Learned estimates of DFT results (not calculations):

Q: What does ML-r2SCAN give for Li2CaV4O12 (P4/nbm)?
A: The Debye temperature is 464 K.

Q: What does ML-r2SCAN give for Al5Si3N (P63/mmc)?
A: The Debye temperature is 629 K.

Q: What does ML-r2SCAN give for Li3CdTl2 (P4/mmm)?
A: The Debye temperature is 181 K.

Task: estimate the ML-r2SCAN result for Mn2Al3 (I4/mmm).
Answer: Debye temperature 547 K

Q: What does ML-r2SCAN give for ScRuGa (P-62m)?
A: The Debye temperature is 335 K.

Q: What does ML-r2SCAN+rVV10 give for K2Mn3S4 (Ibam)?
A: The Debye temperature is 285 K.

Task: estimate the ML-r2SCAN result for GaTaO4 (Pnc2).
Answer: Debye temperature 490 K

Task: estimate the ML-r2SCAN+rVV10 result for CsEuPSe4 (P21/m).
Answer: Debye temperature 144 K

Q: What does ML-r2SCAN give for Y2Sc3Al7Ni10 (C2/m)?
A: The Debye temperature is 439 K.

Task: estimate the ML-r2SCAN result for SrPdZnGe2 (P4/nmm).
Answer: Debye temperature 276 K

Q: What does ML-r2SCAN give for Pr2PdO4 (P-3m1)?
A: The Debye temperature is 312 K.

Q: What does ML-r2SCAN give for LaRhSc (P-62m)?
A: The Debye temperature is 183 K.

Task: estimate the ML-r2SCAN result for SrY13Fe3Co3 (P21/m).
Answer: Debye temperature 217 K

Task: estimate the ML-r2SCAN result for La6Sn2SbPd12Pt2 (P-62m).
Answer: Debye temperature 223 K

Task: estimate the ML-r2SCAN result for Mn2Co21B6 (Fm-3m).
Answer: Debye temperature 513 K

Task: estimate the ML-r2SCAN result for Y8Si5Sb2Pb5S8 (Cm).
Answer: Debye temperature 287 K

Q: What does ML-r2SCAN+U give for Ba2CoMoO6 (P21/c)?
A: The Debye temperature is 427 K.

Task: estimate the ML-r2SCAN+U result for KMoO4 (I41md).
Answer: Debye temperature 273 K

Q: What does ML-r2SCAN give for La9Sc14Se25S4 (Pm-3m)?
A: The Debye temperature is 321 K.

Q: What does ML-r2SCAN give for Sr2Rh4Ge3Si (P-4m2)?
A: The Debye temperature is 308 K.

Task: estimate the ML-r2SCAN+rVV10 result for C14H14Cl2SiN2O2 (P-1).
Answer: Debye temperature 284 K

Q: What does ML-r2SCAN give for MgTaIn4 (I4/mcm)?
A: The Debye temperature is 230 K.

Task: estimate the ML-r2SCAN result for Pd3Au2Ga4 (C2/m).
Answer: Debye temperature 220 K

Task: estimate the ML-r2SCAN result for Ta4NiPt (P4/mcc).
Answer: Debye temperature 326 K

Q: What does ML-r2SCAN give for CaLa3Rh4O12 (I4mm)?
A: The Debye temperature is 439 K.

Q: What does ML-r2SCAN give for MgPtZn (Cmcm)?
A: The Debye temperature is 277 K.

Task: estimate the ML-r2SCAN result for ZrNbCr4 (P-31m).
Answer: Debye temperature 418 K

Task: estimate the ML-r2SCAN result for Ba2AgAu (Pmc21).
Answer: Debye temperature 138 K

Q: What does ML-r2SCAN give for BaBe13 (Fm-3c)?
A: The Debye temperature is 877 K.

Task: estimate the ML-r2SCAN result for Mg4Rh2Te5 (R3m).
Answer: Debye temperature 221 K

Q: What does ML-r2SCAN give for Y6Fe3Ge2Ir5 (R-3m)?
A: The Debye temperature is 302 K.

Task: estimate the ML-r2SCAN result for NiCr2Se4 (Fd-3m).
Answer: Debye temperature 273 K